Within ML-r2SCAN with HSE06 band edges, hydrogen at an interstitial site in BaZnP2O7 (space group P-1) (optimal growth conditions for forming the defect) (remark: further charges may be stable) is found to have a defect formation energy E^f for a mid-gap Fermi level of 1.23 eV. Within ML-r2SCAN+rVV10 with HSE06 band edges, a tin atom occupying an antimony lattice site in RbSbS2 (space group P-1) (optimal growth conditions for forming the defect) (remark: further charges may be stable) is found to have a defect formation energy E^f for a mid-gap Fermi level of 0.42 eV. Within ML-r2SCAN+rVV10 with HSE06 band edges, Ga on Sb's site in Ba2AgSb (space group Fm-3m) (in the growth that favours it most) (remark: further charges may be stable) is found to have a defect formation energy E^f for a mid-gap Fermi level of 0.76 eV. Within ML-r2SCAN+rVV10 with HSE06 band edges, a selenium atom occupying an arsenic lattice site in InGa2As3 (space group Cc) (optimal growth conditions for forming the defect) (remark: further charges may be stable) is found to have a defect formation energy E^f for a mid-gap Fermi level of 0.18 eV. Within ML-r2SCAN with HSE06 band edges, an aluminum atom occupying a silicon lattice site in CaZrSi2O7 (space group C2) (optimal growth conditions for forming the defect) (remark: further charges may be stable) is found to have a defect formation energy E^f for a mid-gap Fermi level of 0.24 eV. Fluorine at an interstitial site in Si7O4N6 (space group Cmc21) was studied in an ML model of the study of a defect (r2SCAN+rVV10, against HSE06's band edges) (remark: further charges may be stable), where its ΔHf of the defect at EF = E_VBM + Eg/2 in its most favorable growth limit equals 1.53 eV. A nitrogen atom occupying a selenium lattice site in BeSe (space group F-43m) (optimal growth conditions for forming the defect) was studied in ML-r2SCAN with HSE06 band edges (remark: further charges may be stable), where its defect formation energy E^f for a mid-gap Fermi level equals 1.18 eV. Within ML-r2SCAN with HSE06 band edges, a vanadium atom occupying a calcium lattice site in CaPdP2O7 (space group Imma) (optimal growth conditions for forming the defect) (remark: further charges may be stable) is found to have a defect formation energy E^f for a mid-gap Fermi level of 1.91 eV. Within ML-r2SCAN with HSE06 band edges, a magnesium atom occupying a bromine lattice site in Cu3Br2GaTe6 (space group C2) (optimal growth conditions for forming the defect) (remark: further charges may be stable) is found to have a defect formation energy E^f for a mid-gap Fermi level of 2.04 eV. Within ML-r2SCAN+rVV10 with HSE06 band edges, a bismuth antisite on the thallium site in Bi3TlGe2Se8 (space group C2/m) (optimal growth conditions for forming the defect) (remark: further charges may be stable) is found to have a defect formation energy E^f for a mid-gap Fermi level of 0.08 eV. Within ML-r2SCAN with HSE06 band edges, an aluminum atom occupying a carbon lattice site in C14H19NO (space group Pc) (optimal growth conditions for forming the defect) (remark: further charges may be stable) is found to have a defect formation energy E^f for a mid-gap Fermi level of 4.71 eV. Within ML-r2SCAN+rVV10 with HSE06 band edges, a vacancy on the indium sublattice in Cu2InAlTe4 (space group I-4) (optimal growth conditions for forming the defect) (remark: further charges may be stable) is found to have a defect formation energy E^f for a mid-gap Fermi level of 1.08 eV. A zirconium atom occupying a lanthanum lattice site in La6WO12 (space group R-3) (optimal growth conditions for forming the defect) was studied in ML-r2SCAN with HSE06 band edges (remark: further charges may be stable), where its defect formation energy E^f for a mid-gap Fermi level equals -0.29 eV. Within ML-r2SCAN with HSE06 band edges, a strontium atom occupying a silver lattice site in AgCd2GaS4 (space group I-42m) (optimal growth conditions for forming the defect) (remark: further charges may be stable) is found to have a defect formation energy E^f for a mid-gap Fermi level of 1.06 eV. The indium self-interstitial in ZnInAsSe (space group Pmn21) (optimal growth conditions for forming the defect) was studied in ML-r2SCAN+rVV10 with HSE06 band edges (remark: further charges may be stable), where its defect formation energy E^f for a mid-gap Fermi level equals 2.10 eV. A vanadium atom occupying a protactinium lattice site in CsPa(PO4)2 (space group P-3) (optimal growth conditions for forming the defect) was studied in ML-r2SCAN with HSE06 band edges (remark: further charges may be stable), where its defect formation energy E^f for a mid-gap Fermi level equals 0.99 eV. Within ML-r2SCAN with HSE06 band edges, a vacancy on the arsenic sublattice in Be3AsN (space group R3c) (optimal growth conditions for forming the defect) (remark: further charges may be stable) is found to have a defect formation energy E^f for a mid-gap Fermi level of 2.46 eV. Calcium at an interstitial site in BeCN2 (space group I-42d) was studied in an ML model of the study of a defect (r2SCAN, against HSE06's band edges) (remark: further charges may be stable), where its ΔHf of the defect at EF = E_VBM + Eg/2 in its most favorable growth limit equals 5.85 eV. A zinc atom occupying a gallium lattice site in Li3AgAu2Ga6O12 (space group P-31m) was studied in an ML model of the study of a defect (r2SCAN, against HSE06's band edges) (remark: further charges may be stable), where its ΔHf of the defect at EF = E_VBM + Eg/2 in its most favorable growth limit equals -0.28 eV. Within ML-r2SCAN+rVV10 with HSE06 band edges, fluorine at an interstitial site in BaAgSb (space group P63/mmc) (optimal growth conditions for forming the defect) (remark: further charges may be stable) is found to have a defect formation energy E^f for a mid-gap Fermi level of 0.72 eV. S on O's site in Mg2GeO4 (space group Pnma) (in the growth that favours it most) was studied in ML-r2SCAN with HSE06 band edges (remark: further charges may be stable), where its defect formation energy E^f for a mid-gap Fermi level equals 1.88 eV. K on Pb's site in PbGe2O6 (space group P42/mnm) (in the growth that favours it most) was studied in ML-r2SCAN with HSE06 band edges (remark: further charges may be stable), where its defect formation energy E^f for a mid-gap Fermi level equals 6.08 eV. Within ML-r2SCAN with HSE06 band edges, the oxygen self-interstitial in Y2TeO6 (space group P212121) (optimal growth conditions for forming the defect) (remark: further charges may be stable) is found to have a defect formation energy E^f for a mid-gap Fermi level of 2.63 eV. Within ML-r2SCAN with HSE06 band edges, a zinc antisite on the silver site in AgCuZnSiSe4 (space group I-4) (optimal growth conditions for forming the defect) (remark: further charges may be stable) is found to have a defect formation energy E^f for a mid-gap Fermi level of 0.53 eV. Within ML-r2SCAN+rVV10 with HSE06 band edges, the oxygen self-interstitial in anti-Ruddlesden–Popper Ca4Bi2O (optimal growth conditions for forming the defect) (remark: further charges may be stable) is found to have a defect formation energy E^f for a mid-gap Fermi level of 1.59 eV. Within an ML model of the study of a defect (r2SCAN, against HSE06's band edges), interstitial H in Hg4TeS3 (space group Pmn21) (remark: further charges may be stable) is found to have a ΔHf of the defect at EF = E_VBM + Eg/2 in its most favorable growth limit of 0.44 eV. A strontium atom occupying a silver lattice site in AgGa2AsSe2 (space group I-4m2) (optimal growth conditions for forming the defect) was studied in ML-r2SCAN+rVV10 with HSE06 band edges (remark: further charges may be stable), where its defect formation energy E^f for a mid-gap Fermi level equals 1.49 eV. Within ML-r2SCAN with HSE06 band edges, a nitrogen atom occupying a sulfur lattice site in SiS2 (space group I-42d) (optimal growth conditions for forming the defect) (remark: further charges may be stable) is found to have a defect formation energy E^f for a mid-gap Fermi level of 1.59 eV. A zinc atom occupying a barium lattice site in BaZrO3 (space group Pm-3m) (optimal growth conditions for forming the defect) was studied in ML-r2SCAN with HSE06 band edges (remark: further charges may be stable), where its defect formation energy E^f for a mid-gap Fermi level equals 2.06 eV. Within ML-r2SCAN with HSE06 band edges, hydrogen at an interstitial site in Ca4Ta2O9 (space group P21/c) (optimal growth conditions for forming the defect) (remark: further charges may be stable) is found to have a defect formation energy E^f for a mid-gap Fermi level of 0.57 eV. A fluorine atom occupying a sulfur lattice site in TiS2 (space group R-3m) (optimal growth conditions for forming the defect) was studied in ML-r2SCAN+rVV10 with HSE06 band edges (remark: further charges may be stable), where its defect formation energy E^f for a mid-gap Fermi level equals 0.44 eV. Within ML-r2SCAN with HSE06 band edges, a nitrogen atom occupying an oxygen lattice site in Li3TaO4 (space group C2/c) (optimal growth conditions for forming the defect) (remark: further charges may be stable) is found to have a defect formation energy E^f for a mid-gap Fermi level of 1.31 eV.